At the ML-HSE06 + spin-orbit coupling level, InxGa1−xP (x = 0.875)/gallium antimonide grown on In0.9625Ga0.0375P(001) (remark: this method failed a lab check) shows a barrier height for electrons going from In0.875Ga0.125P to GaSb of 0.5 eV. At the ML-r2SCAN and r2SCAN+rVV10 level, Au3 H1 I13 Sr1 Tl3 in C2 shows a static relative permittivity of 12. At the ML-r2SCAN, quasi-harmonic to first order level, Pd3Au13 intermetallic in Amm2 shows an αV/3 at room temperature (r2SCAN) of 15 10⁻⁶/K. At the ML-HSE level, Ba1 H8 Ra3 S16 Sn4 in P2_1 shows a clamped-ion dielectric permittivity ε(∞) of 4.1. According to ML-r2SCAN+rVV10 with HSE06 band edges, Re(0001) on NaCl(110) (rock salt structure) has an electron barrier height of 2.5 eV. At the ML-GGA-PBEsol level, LiTa2Se6 (lithium tantalum selenide) in Fm-3m shows an enthalpy of formation of -0.7 eV/atom. According to ML-r²SCAN, the Ga impurity in Cu at T = 700 K has a grain boundary segregation free energy of -0.2 eV. At the ML-r²SCAN level, the (312) surface of OsAl6 intermetallic in Cmcm shows an E_vac − EF of 4.3 eV. According to ML-r2SCAN+rVV10 with HSE06 band edges, a N-for-S substitution in In2 S2 Se1 in Cm (in the growth that favours it most) (remark: further charges may be stable) has a defect formation energy E^f for a mid-gap Fermi level of 2.7 eV. At the ML-r²SCAN level, Ca2In3Ga intermetallic in R-3 shows a shear modulus μ of 23 GPa. According to ML-r2SCAN+rVV10 with HSE06 band edges, I-42m Cu2HgGeS4(110) on top of P4_2/mnm magnesium antimonate (100) has a barrier height for holes going from Cu2HgGeS4 to MgSb2O6 of 2.7 eV. At the ML-r2SCAN+rVV10 level, a HfSiS contact to ML h-BN shows an unrelaxed interfacial cleavage energy of 0.3 J/m². According to ML-HSE, As3 O5 P2 in P4_12_12 has a clamped-ion dielectric permittivity ε(∞) of 3.6. According to ML-HSE06 + spin-orbit coupling, AlAs0.5Sb0.5/In0.0625Al0.9375As on GaAs(001) (remark: this method failed a lab check) has a barrier height for electrons going from AlAs0.5Sb0.5 to In0.0625Al0.9375As of 0.1 eV. At the ML-r2SCAN+rVV10 level, C2/m TiO(001) on I41/amd ThSiO4(100) (remark: this method failed a lab check) shows a W_sep of 1.5 J/m². According to ML-r²SCAN, Ca6 Co1 Ga11 Mn3 Ru6 in Immm has a shear modulus μ of 45 GPa. At the ML-r2SCAN on a learned potential's paths level, Tl migration by the interstitial mechanism in CeTl3 in Pm-3m (path: the easiest) shows a migration barrier of 0.1 eV. At the ML-r2SCAN+rVV10 level, Cmc2_1 HfGeTe4(010) with a P-43m Cu3VS4(110) overlayer, fit 2 (remark: this method failed a lab check) shows a W_sep of 0.5 J/m². According to ML-r²SCAN, a neutral N-site vacancy in Li4 N2 O1 in Imm2 (N-rich) has a formation energy E_f of 1.5 eV. At the ML-r2SCAN+rVV10 level, the (100) surface of K2VCoH6 (potassium vanadium cobalt hydride) in Fm-3m shows a surface energy σ of 0.7 J/m². At the ML-r²SCAN level, Cu2BeTiSe4 in C2/c shows an enthalpy of formation of -0.7 eV/atom. According to ML-r²SCAN, ZnRhSnS4 (zinc rhodium tin sulfide) in Pc has a shear modulus μ of 35 GPa. At the ML-HSE06, on the structure from r2SCAN level, CaCoO2 (calcium cobalt oxide) in R-3m shows a clamped-ion dielectric permittivity ε(∞) of 4.1. According to ML-HSE, Ba1 Mg7 Mn2 O24 Ti6 in Amm2 has an estimated band gap of 3.5 eV. According to ML-HSE, V vacancy in Cu4V2O9 in P21 (remark: further charges may be stable) has an acceptor ionization energy (0/1-) of 1.4 eV. At the ML-r²SCAN level, the (103) surface of Ga2SiTe in I-42d shows a VBM depth below vacuum of 4.9 eV. According to ML-HSE, O12 Sr2 Te3 in R3m has a static relative permittivity of 11. At the ML-HSE06 + spin-orbit coupling level, Si0.28125Ge0.65625Sn0.0625/Ge on GaAs(001) (remark: this method failed a lab check) shows a barrier height for holes going from Si0.28125Ge0.65625Sn0.0625 to Ge of -0.1 eV. At the ML-r2SCAN+rVV10 level, Eu1 Lu2 Po4 in P2/m shows an estimated band gap of 0.0 eV. According to ML-r²SCAN, the (001) surface of AgMgAlTe3 in C222 has a VBM depth below vacuum of 5.6 eV. At the ML-HSE level, NaSn2F3Br2 in Cmcm shows an estimated band gap of 3.7 eV. At the ML-RPBE level, the (111) surface of Na4Si23 (sodium silicide) in P4/mmm shows a DFT (RPBE) adsorption energy for O* of -1.4 eV.